Q: What does ML-r2SCAN give for Ti₂Ir₃Al₂ (space group R3̄m)?
A: The interband imaginary permittivity ε″ at 1.5 eV is 16.6.

Task: estimate the ML-r2SCAN result for Pd₆Si (space group Cmcm).
Answer: interband imaginary permittivity ε″ at 1.5 eV 26.8

Q: What does ML-r2SCAN give for Ta₂Pt₃Zn (space group P4/mmm)?
A: The interband imaginary permittivity ε″ at 1.5 eV is 33.3.

Task: estimate the ML-r2SCAN+rVV10 result for Bi₅Se₇ (space group C2/m).
Answer: interband imaginary permittivity ε″ at 1.5 eV 8.1

Task: estimate the ML-r2SCAN+rVV10 result for NaSn (space group Pm3̄m).
Answer: interband imaginary permittivity ε″ at 1.5 eV 5.41

Q: What does ML-r2SCAN give for Y₆Zr₁₂Ga₃As₃C₈ (space group Pmmn)?
A: The interband imaginary permittivity ε″ at 1.5 eV is 16.3.

Task: estimate the ML-r2SCAN result for HfCoGa₅ (space group P4/mmm).
Answer: interband imaginary permittivity ε″ at 1.5 eV 19.4

Q: What does ML-r2SCAN+rVV10 give for HgSnBi₂ (space group R3̄m)?
A: The interband imaginary permittivity ε″ at 1.5 eV is 31.5.